Estimates, from a fitted model

For each compound: ML-estimated Debye characteristic temperature [K]; ML-estimated thermal conductivity λ [W/(cm K)]
Fe<sub>7</sub>Gd<sub>3</sub>O<sub>18</sub>Zn<sub>3</sub> 469 0.0399
S<sub>0.99</sub>Te<sub>0.01</sub>Pd<sub>2</sub>Si 251 0.133
calcium iron silicide (Ca<sub>3</sub>Fe<sub>8</sub>Si<sub>7</sub>) 474 0.051
iron cobalt arsenide (FeCo<sub>2</sub>As<sub>2</sub>) 319 0.064
holmium manganese carbide (Ho<sub>3</sub>Mn<sub>2</sub>C<sub>6</sub>) 433 0.052
ordered Al<sub>0.75</sub>Ga<sub>0.25</sub>Sb 289 0.161
potassium barium fluoride (KBa<sub>2</sub>F<sub>5</sub>) 275 0.0218
Bi3Rh 141 0.062
gallium yttrium telluride (GaY<sub>2</sub>Te<sub>3</sub>) 216 0.0131
ErOs2 270 0.106
Mg2P 470 0.120
HoIn2.4Cd0.6 203 0.308
zinc cadmium sulfide (Zn<sub>0.9</sub>Cd<sub>0.1</sub>S) 325 0.066
GdBiRu intermetallic 208 0.0371
tantalum iron phosphide (TaFeP) 464 0.094
Nb<sub>3</sub>Rh<sub>0.99</sub>Au<sub>0.01</sub> intermetallic 390 0.206
C<sub>12</sub>H<sub>4</sub>Br<sub>2</sub>Cl<sub>2</sub>O<sub>2</sub>Se<sub>4</sub> 184 0.0178
PrAsAu (P6<sub>3</sub>/mmc, hexagonal) 238 0.0157
vanadium palladium silicide (VPd<sub>2</sub>Si<sub>2</sub>) 338 0.078
B2 Rh1 Sm1 437 0.133
manganese palladium silicide (MnPdSi) 343 0.103
CrGa<sub>2</sub> intermetallic 330 0.121
Ca1.05CoNd0.95O4 (I4/mmm, #139) 463 0.0324
Nb<sub>0.16</sub>Ti<sub>0.64</sub>CoPt intermetallic 359 0.179
Hf6Co0.01Ni0.99Sb2 (P-62m) 272 0.124
silver ruthenium carbide (AgRu<sub>3</sub>C) 387 0.229
TiB12 1082 0.481
titanium indium nickel nitride (Ti<sub>3</sub>In<sub>2</sub>NiN) 375 0.0266
ZrP<sub>1.77</sub>S<sub>0.23</sub> 485 0.068
LaSi<sub>12</sub>Co<sub>4</sub> 598 0.139
Nb0.32Ta0.68 255 0.451
BaYbPb intermetallic 141 0.0095